Output of a DFT surrogate for materials that may not exist (not calculations)

With ML-PBEsol, we obtain for tetragonal Sc2Ga5 (I4/mmm, tetragonal) a room-temperature resistivity of 22.2 μΩ·cm.

With ML-r²SCAN+D3, we obtain for amorphous Si38As20S42 (remark: a learned potential made the glass) an estimated band gap (tail states excluded) of 2.18 eV.

With ML-HSE06+SOC, we obtain for the Ga0.125Al0.875As/GaP0.1875As0.8125 heterojunction (substrate: GaAs(001)) (remark: this method failed a lab check) a valence band offset Ev(Al0.875Ga0.125As) − Ev(GaAs0.8125P0.1875) of -0.46 eV.

With ML-r²SCAN+rVV10, we obtain for monolayer α-In2Se3 (octahedral In down) on W(100) an unrelaxed separation energy per unit area of 5.52 J m-2.

Calculations on amorphous As33Ge16Se42Te9 with ML-r²SCAN+D3 (remark: a learned potential made the glass) yield an energy of formation (E_form) of -0.03 eV/atom.

With ML-r2SCAN, we obtain for tetragonal Mg3Ga2 (I4/mcm, tetragonal) a shear elastic modulus of 21.4 GPa.

Calculations on the (001) surface of MnFe14Si (P4/mmm) with ML-r2SCAN yield a specific surface energy of 2.23 J m-2.

With ML-r²SCAN with HSE06 band edges, we obtain for SiGe(110) contacted by HfW2 (remark: this method failed a lab check) an n-type Schottky barrier of 0.53 eV.